Approximate values: calculated results with some random noise added.

The segregation energy ΔE_seg vs. bulk for the S dopant occupying Si site 1 in plane 2 of an amorphous Ti0.50Si0.50 contact to Si (1 Ti and 4 Si nearest neighbors, sample 11), according to approximate r2SCAN (Ansatz, unrelaxed), is about -0.67 eV.
Approximate r2SCAN+rVV10 with HSE06 band edges predicts the Schottky barrier Φ_p for a HfN (100) [Fm-3m]/CaMg2N2 (0001) [P-3m1] stack (remark: this method failed a lab check: a barrier's change between two metals on one substrate) to be about 2.37 eV.
Method: approximate r2SCAN+rVV10 with HSE06 band edges; property: barrier height for electrons going from Ga2AsP to GdInO3; structure: Ga2AsP (100) [P-4m2] [zincblende (110)] covered by GdInO3 (11-20) [P63cm] (remark: 4f levels left out); value: -0.6 eV.
With the approximate r2SCAN functional, the ΔE_m for migration in the (0 0 1) plane for interstitial iron diffusion in wurtzite BeO (P63mc, #186, q=0, unpaired electrons: 2) works out to 0.88 eV.
For interstitial O at the Si/Si0.75Ge0.25(001) interface (0.83 x 10^14 cm^-2) (remark: the alloy is an ordered stand-in; a nearly equal site gives another shift), we find the approximate r2SCAN shift in band alignment of silicon with respect to Si0.75Ge0.25 to be about 0.01 eV.
Note on Al for Si in plane 1 (site 2, with 2 Ti and 2 Si as neighbours) at a contact of amorphous Ti0.50Si0.50 on Si, sample 10: electron injection barrier shift with approximate HSE06+SOC is about 0.22 eV.
Method: approximate r2SCAN+rVV10 with HSE06 band edges; property: barrier height for holes going from WS2 to MoTeSe; structure: monolayer MoTeSe stacked on monolayer WS2 (remark: this method failed a lab check: barrier for holes); value: 0.01 eV.
Within approximate r2SCAN, the solute-vacancy binding energy (positive = attractive) for the tantalum–vacancy pair moving on the silver sublattice in fcc Ag (Fm-3m, #225) (remark: The lowest form has the vacancy as far from the guest as the definition allows, so they may repel, and be kept together only by the definition) comes to about -0.01 eV.
For a system consisting of C(Si)–As(Si) in low quartz (SiO2), the approximate HSE06 complex binding energy (energy released on pairing) for neutral defects is 0.5 eV.
Q: What is the approximate HSE06 E_mig along [0 0 1] for the tungsten–vacancy pair moving on the hafnium sublattice in monoclinic HfO2 (P21/c, #14, q=-2) (remark: The r2SCAN search in the smaller supercell gave a path whose top lies 0.2 eV above this path's highest saddle in that same cell)? A: about 3.6 eV.
[approximate r2SCAN] The (2+/1+) level relative to the valence band maximum for H(i)–Re(W) in 2H-WSe2 is -0.04 eV.
For Ca(Al)–Ca(Al) in wurtzite AlN, the complex binding energy (energy released on pairing) for Ca(Al)⁰ + Ca(Al)⁰ ⇌ (Ca(Al)–Ca(Al))⁰ expected from approximate r2SCAN is -0.02 eV.
System: V(O)–V(O) in rutile TiO2 (P42/mnm, #136) (remark: sensitive to the host's soft mode); functional: approximate HSE06; metastable (3+/2+) level's depth below the conduction band minimum: 0.16 eV.
Result for the InAs0.25P0.75–GaAs0.4375Sb0.5625 heterointerface, pseudomorphic on InAs0.25P0.75(001), approximate HSE06+SOC level, barrier height for holes going from InAs0.25P0.75 to GaAs0.4375Sb0.5625: about -0.7 eV.
